Surrogate-model predictions

crystal, space group, system, method, migration barrier [eV]
Ge, -, "migration of the Sn_Ge–V_Ge pair, -2 charge state", ML-DFT-r2SCAN, 1.17
rhombohedral YOF, -, "arsenic diffusing interstitially, -1 charge state", surrogate DFT-HSE06, 1.13
ZnS, F-43m, "Ti migration by the interstitial mechanism, zinc-blende, charge +1", ML-DFT-r2SCAN, 1.28
ZnTe, -, "tantalum diffusing interstitially, +1 charge state", surrogate DFT-r2SCAN, 1.26
Si2N2O, Cmc21, "Zr migration by the interstitial mechanism, orthorhombic, charge 0", surrogate DFT-HSE06, 1.04
zinc-blende BAs, -, "gold diffusing interstitially, -1 charge state", surrogate DFT-HSE06, 1.31
Si, Fd-3m, "Mn migration by the interstitial mechanism, diamond-cubic, charge -1", ML-estimated DFT-r2SCAN, 0.63
Cu, -, vacancy-mediated vanadium diffusion on the copper sublattice, ML-predicted DFT-r2SCAN, 0.79
3C-SiC, -, "migration of the Sc_C–V_C pair, +1 charge state", estimated DFT-r2SCAN, 6.1
α-quartz SiO2, -, "nitrogen diffusing interstitially, +3 charge state", estimated DFT-HSE06, 1.36
AlAs, -, "oxygen diffusing interstitially, neutral", ML-predicted DFT-r2SCAN, 2.09
GaAs, -, "germanium diffusing interstitially, +1 charge state", ML-predicted DFT-r2SCAN, 0.83